Formula & Symmetry & Case & Theory & E$_{form}$ [eV] \\
\hline
CaSb$_{2}$F$_{12}$ & P$\bar{1}$ & neutral F vacancy, F-rich & ML-r²SCAN+rVV10 & 4.3 \\
Zn2F5Ge & Pbam & neutral Zn vacancy, Zn-rich & ML-DFT-r2SCAN & 0.5 \\
Zr$_{8}$CuNi$_{8}$PdPt$_{7}$Rh$_{7}$ & Pmmm & neutral Rh vacancy, Rh-rich & ML-DFT-r2SCAN & 1.8 \\
CaPdSn & Pnma & neutral Pd vacancy, Pd-rich & ML-DFT-r2SCAN & 1.8 \\
Ca$_{4}$MnTe$_{5}$ & I$\bar{4}$ & neutral Te vacancy, Te-rich & ML-r²SCAN+rVV10 & 4.0 \\
C$_{10}$H$_{32}$CuN$_{2}$O$_{14}$P$_{4}$ & P$\bar{1}$ & neutral P vacancy, P-rich & ML-r²SCAN+rVV10 & 8.0 \\
B$_{2}$Ti$_{4}$O$_{11}$ & C2/c & neutral O vacancy, O-rich & ML-DFT-r2SCAN & 4.8 \\
La$_{3}$Ag$_{4}$Si$_{2}$ & C2/m & neutral Ag vacancy, Ag-rich & ML-DFT-r2SCAN & 0.9 \\
Y$_{3}$PtSn & Pnma & neutral Sn vacancy, Sn-rich & ML-r²SCAN+rVV10 & 3.2 \\
V$_{4}$Ni$_{5}$Sb$_{5}$ & I$\bar{4}$ & neutral vanadium vacancy, V-rich & ML-DFT-r2SCAN & 1.4 \\
Li$_{3}$NSO$_{3}$ & R3c & neutral O vacancy, O-rich & ML-DFT-r2SCAN & 3.5 \\
LiMnSc$_{4}$Te$_{8}$ & Cm & neutral Sc vacancy, Sc-rich & ML-DFT-r2SCAN & 4.8 \\